In0.1875Al0.375Ga0.4375N/Ga0.875Al0.125N, pseudomorphic on In0.0625Ga0.9375N(0001) | ML-HSE06+SOC (remark: this method failed a lab check) | valence-band offset (first layer minus the second layer) 0.00 eV
In0.125Al0.625Ga0.25N/Cd0.1875Zn0.8125O on In0.625Ga0.375N(0001) | ML-HSE06+SOC (remark: this method failed a lab check) | valence-band offset (first layer minus the second layer) -0.17 eV
Si0.0625Ge0.875Sn0.0625/Si0.59375Ge0.3125Sn0.09375, pseudomorphic on Si0.25Ge0.75(110) | ML-HSE06+SOC (remark: this method failed a lab check) | valence-band offset (first layer minus the second layer) 0.45 eV
In0.4375Al0.1875Ga0.375P/GaAs, pseudomorphic on In0.875Al0.125As(001) | ML-HSE06+SOC (remark: this method failed a lab check) | valence-band offset (first layer minus the second layer) -0.46 eV
GaSb/InAs0.125P0.5625Sb0.3125 on GaSb(001) | ML-HSE06+SOC (remark: this method failed a lab check) | valence-band offset (first layer minus the second layer) 0.43 eV
GaN/Zn0.8125Mg0.1875O, pseudomorphic on GaN(0001) | ML-HSE06+SOC (remark: this method failed a lab check) | valence-band offset (first layer minus the second layer) 0.06 eV
In0.9375Ga0.0625As0.5P0.5/Si0.03125Ge0.96875 on Ge(110) | ML-HSE06+SOC (remark: this method failed a lab check) | valence-band offset (first layer minus the second layer) -0.41 eV
Cd0.125Zn0.875Se/Zn0.5625Mg0.4375Se0.75Te0.25, pseudomorphic on Zn0.875Cd0.125Se(001) | ML-HSE06+SOC (remark: this method failed a lab check) | valence-band offset (first layer minus the second layer) -0.21 eV
Mg0.9375Cd0.0625Se/InAs0.375P0.375Sb0.25, pseudomorphic on InAs(110) | ML-HSE06+SOC (remark: this method failed a lab check) | valence-band offset (first layer minus the second layer) -1.81 eV
Al0.125In0.875P/GaAs, pseudomorphic on GaAs(001) | ML-HSE06+SOC (remark: this method failed a lab check) | valence-band offset (first layer minus the second layer) -0.39 eV
InP/In0.8125Ga0.1875As0.5Sb0.5, pseudomorphic on InP(001) | ML-HSE06+SOC (remark: this method failed a lab check) | valence-band offset (first layer minus the second layer) -1.10 eV
Ga0.75Al0.25As/GaAs, pseudomorphic on In0.3125Al0.6875As(001) | ML-HSE06+SOC (remark: this method failed a lab check) | valence-band offset (first layer minus the second layer) -0.15 eV